## amorphous La63Si30Y7 oxynitride with 20% N
an ML model of a learned potential results
mass per unit volume: 5.35 g/cm³

## ReB2(11−20) (rhenium diboride structure)/TiN(001) interface
ML-r²SCAN+rVV10 results
remark: this method failed a lab check
work of interfacial separation per unit area: 2.79 J m-2

## YBiCu2O2C2 [No. 99]
ML-r2SCAN results
remark: without LO-TO splitting
highest phonon wavenumber at q = 0 (without LO–TO splitting): 1516 cm^-1

## Ge20As29Sb17Se34 glass
ML-r²SCAN+rVV10 results
remark: a learned potential made the glass
Young's modulus: 26.7 GPa